Rough figures, taken from calculations and perturbed at random.

For carbon occupying the arsenic site at the boundary between the AlAs layer and the underlying GaAs(001) (areal density 1.56 × 10¹⁴ cm⁻²), the impurity transfer energy from bulk GaAs to bulk AlAs expected from approximate r²SCAN is -0.30 eV.
Checked the approximate r²SCAN impurity transfer energy from bulk GaN to bulk Al₀.₂₅Ga₀.₇₅N for substitutional Ge on the Al or Ga site at the Al₀.₂₅Ga₀.₇₅N/GaN(0001) heterointerface (areal density 2.85 × 10¹⁴ cm⁻²) and got 0.02 eV.
Approximate r²SCAN | Si₀.₅Ge₀.₅ on (111) Si with S substitution for either Ge or Si at the interface (areal density 1.95 × 10¹⁴ cm⁻²) (remark: the alloy is an ordered stand-in) | energy to move the dopant from the silicon interior to the Si₀.₅Ge₀.₅ interior | about 0.12 eV
At the approximate HSE level, the solute energy difference (germanium interior minus silicon interior) for the Ge/Si(110) heterojunction with H incorporated interstitially at the interface (areal density 1.59 × 10¹⁴ cm⁻²) is 0.00 eV.
For a system consisting of substitutional Sn on the Ga or In site at the In₀.₅Ga₀.₅As/InP(001) heterointerface (areal density 1.43 × 10¹⁴ cm⁻²), the approximate HSE impurity transfer energy from bulk InP to bulk In₀.₅Ga₀.₅As is -0.04 eV.
As for Si₀.₅Ge₀.₅ on (111) Si with B substitution for either Ge or Si at the interface (areal density 1.95 × 10¹⁴ cm⁻²) (remark: the alloy is an ordered stand-in), the energy to move the dopant from the silicon interior to the Si₀.₅Ge₀.₅ interior with approximate r²SCAN comes out at -0.2 eV.
Turning to H_i at the Si₀.₅Ge₀.₅/Si(110) heterointerface (areal density 1.19 × 10¹⁴ cm⁻²) (remark: the alloy is an ordered stand-in), the approximate r²SCAN energy to move the dopant from the silicon interior to the Si₀.₅Ge₀.₅ interior amounts to 0.05 eV.
The table lists the approximate r²SCAN impurity transfer energy from bulk InP to bulk In₀.₅Ga₀.₅As for substitutional B on the Ga or In site at the In₀.₅Ga₀.₅As/InP(001) heterointerface (areal density 1.43 × 10¹⁴ cm⁻²) as about 0.0 eV.
Approximate r²SCAN energy to move the dopant from the germanium interior to the Si₀.₅Ge₀.₅ interior for substitutional Mg on Ge or Si sites at the Si₀.₅Ge₀.₅/Ge(001) interface (areal density 1.55 × 10¹⁴ cm⁻²) (remark: the alloy is an ordered stand-in): about 0.48 eV.
Approximate r²SCAN predicts the impurity transfer energy from bulk InP to bulk In₀.₅Ga₀.₅As for substitutional Zn on the Ga or In site at the In₀.₅Ga₀.₅As/InP(001) heterointerface (areal density 1.43 × 10¹⁴ cm⁻²) to be about -0.20 eV.
